Rough figures, taken from calculations and perturbed at random

w-aluminum nitride, Li–C complex (Li_Al–C_N) by approximate DFT-HSE06 (remark: C_N–Li_Al(+4) can rearrange into a lower defect; C_N–Li_Al(+4) may not be converged; C_N–Li_Al(+3) can rearrange into a lower defect; C_N–Li_Al can rearrange into a lower defect) => transition level above valence band (+4/+3) 1.01 eV
m-hafnium dioxide, Lu–Ca complex (Lu_Hf–Ca_Hf) by approximate DFT-HSE06 (remark: the host may rearrange around Ca_Hf–Lu_Hf(-1)) => transition level above valence band (-1/-3) 1.6 eV
2H-molybdenum(IV) sulfide, H–Cl complex (H_i–Cl_S) by approximate DFT-HSE06 => binding energy (positive if they attract) (between neutral defects) 0.03 eV
A-lanthanum(III) oxide, H–Hf complex (H_i–Hf_La) by approximate DFT-HSE06 (remark: a level of Hf_La–H_i(-1) may be missing; a level of Hf_La–H_i(-2) may be missing) => transition level above valence band (-1/-2) 5.15 eV
wurtzite GaN (P63mc), O on N's site next to interstitial N by approximate DFT-HSE06 => binding energy (positive if they attract) (O_N(+1) + N_i(-1) → O_N–N_i(0)) 1.59 eV
corundum (aluminium oxide), substitutional Mg on the Al site by approximate DFT-HSE06 => transition level above valence band (+1/0) -0.24 eV
monoclinic gallia, Zr–Be complex (Zr_Ga–Be_Ga) by approximate DFT-HSE06 => binding energy (positive if they attract) (Fermi level at mid-gap) 0.49 eV
4H-SiC (P63mc), C on Si's site next to a vacancy of Si by approximate DFT-HSE06 (remark: C_Si–v_Si can rearrange into a lower defect) => transition level above valence band (-2/-3) 3.03 eV
zincblende boron nitride, Zr_i diffusion, 4+ charge state by approximate DFT-r2SCAN (remark: In r2SCAN a form with the displaced host atom further from the guest, or the host further rearranged, lies up to 0.6 eV below the lowest compact form) => migration barrier (in all three dimensions) 3.31 eV
rutile germanium oxide, Zn_i diffusion, 2+ charge state by approximate DFT-r2SCAN => migration barrier (along [0 0 1]) 0.23 eV
low quartz (silicon dioxide), B–Al complex (B_Si–Al_Si) by approximate DFT-HSE06 (remark: the host may rearrange around Al_Si–B_Si(+1)) => binding energy (positive if they attract) (Al_Si(0) + B_Si(+1) → Al_Si–B_Si(+1)) 1.4 eV
baddeleyite (zirconium oxide), Sr–C complex (Sr_Zr–C_O) by approximate DFT-HSE06 (remark: C_O–Sr_Zr(+4) is lower with its parts further apart; the host may rearrange around C_O–Sr_Zr(+4); C_O–Sr_Zr(+4) may not be converged; C_O(+6) may not be converged) => binding energy (positive if they attract) (C_O(+6) + Sr_Zr(-2) → C_O–Sr_Zr(+4)) 3.01 eV
zincblende boron arsenide, Co_i diffusion, 1+ charge state, unpaired electrons: 2 by approximate DFT-r2SCAN => migration barrier (in all three dimensions) 1.89 eV
tetragonal stannous oxide, Zn_i diffusion, neutral charge state by approximate DFT-r2SCAN => migration barrier (within the (0 0 1) plane) 0.21 eV
cubic diamond (carbon), C–As complex (C_i–As_C) by approximate DFT-HSE06 => binding energy (positive if they attract) (As_C(+1) + C_i(-1) → As_C–C_i(0)) 3.92 eV
zinc-blende InP (F-43m), Be on In's site next to Be on In's site by approximate DFT-HSE06 => binding energy (positive if they attract) (Be_In(-1) + Be_In(-1) → Be_In–Be_In(-2)) -0.24 eV
diamond-cubic germanium (No. 227), Sb–In complex (Sb_Ge–In_Ge) by approximate DFT-HSE06 => binding energy (positive if they attract) (In_Ge(-1) + Sb_Ge(+1) → In_Ge–Sb_Ge(0)) 0.57 eV
zincblende gallium antimonide, W_i diffusion, neutral charge state by approximate DFT-r2SCAN (remark: At the highest saddle the closed shell isn't the lowest electronic state; If the spin changes on the way, to 2 unpaired electrons, the barrier in r2SCAN in the smaller cell could be as low as 1.24 eV; In r2SCAN, in the smaller cell, this record's own spin lies at only 1.50 eV at the highest saddle of the path with 2 unpaired electrons; If the spin changes on the way, to 4 unpaired electrons, the barrier in HSE06 could be as low as 1.10 eV) => migration barrier (in all three dimensions) 2.04 eV
rutile titania, La_i diffusion, 3+ charge state by approximate DFT-HSE06 (remark: The r2SCAN search in the smaller supercell gave a path whose top lies 0.3 eV above this path's highest saddle in that same cell; r2SCAN's barrier changed by -0.38 eV from the smaller supercell to the larger, so it may not be converged in the cell's size; In r2SCAN a form with the displaced host atom further from the guest, or the host further rearranged, lies up to 0.7 eV below the lowest compact form) => migration barrier (in all three dimensions) 1.4 eV
zincblende gallium(III) arsenide (No. 216), Ga–B complex (Ga_As–B_Ga) by approximate DFT-HSE06 (remark: B_Ga–Ga_As can rearrange into a lower defect; at or just beyond a band edge in HSE06) => transition level above valence band (+2/+1) 0.12 eV
wurtzite zinc(II) oxide, Zn–N complex (Zn_i–N_O) by approximate DFT-HSE06 => binding energy (positive if they attract) (Fermi level at mid-gap) 1.48 eV
cubic scandium(III) oxide, oxygen divacancy (V_O–V_O) by approximate DFT-HSE06 => transition level above valence band (+2/+1) 3.41 eV
β-silicon nitride, Ti–C complex (Ti_Si–C_Si) by approximate DFT-HSE06 (remark: some electrons of C_Si–Ti_Si(-4) may be the host's own; C_Si–Ti_Si(-4) may not be converged) => transition level above valence band (-3/-4) 5.58 eV
3C-gallium(III) phosphide, vacancy–N complex (V_P–N_P) by approximate DFT-HSE06 (remark: N_P–v_P can rearrange into a lower defect; v_P can rearrange into a lower defect) => binding energy (positive if they attract) (N_P(0) + v_P(-1) → N_P–v_P(-1)) 0.2 eV
BeO (P63mc), Sb migration by the interstitial mechanism, wurtzite, charge +3 by approximate DFT-r2SCAN (remark: In r2SCAN a form with the displaced host atom further from the guest, or the host further rearranged, lies up to 0.1 eV below the lowest compact form) => migration barrier (in all three dimensions) 2.32 eV
monoclinic IGZO (No. 10), H–Hf complex (H_i–Hf_In), alloy in an ordered configuration by approximate DFT-HSE06 => binding energy (positive if they attract) (between neutral defects) 0.29 eV
2H-tungsten disulphide, vacancy–Ta complex (V_W–Ta_W) by approximate DFT-HSE06 => binding energy (positive if they attract) (Ta_W(-1) + v_W(0) → Ta_W–v_W(-1)) 0.33 eV
zincblende aluminum arsenide, migration of the Te_As–V_As pair, 2+ charge state by approximate DFT-r2SCAN (remark: The guest and the vacancy have formal charges of one sign, so they may repel, and be kept together only by the definition) => migration barrier (in all three dimensions) 2.81 eV
ZrSiO4 (I41/amd), Mo migration by the interstitial mechanism, zircon-type, charge +2, unpaired electrons: 2 by approximate DFT-HSE06 => migration barrier (along [0 0 1]) 1.37 eV
Cu2O (Pn-3m), interstitial H next to interstitial H by approximate DFT-HSE06 (remark: the host may rearrange around H_i–H_i(-2); the host may rearrange around H_i(-1)) => binding energy (positive if they attract) (H_i(-1) + H_i(-1) → H_i–H_i(-2)) 0.38 eV
diamond-cubic silicon, migration of the N_Si–V_Si pair, 1- charge state, unpaired electrons: 2 by approximate DFT-r2SCAN => migration barrier (in all three dimensions) 2.89 eV
MgO (Fm-3m), vacancy of Mg next to interstitial H by approximate DFT-HSE06 => binding energy (positive if they attract) (v_Mg(-2) + H_i(-1) → v_Mg–H_i(-3)) -0.65 eV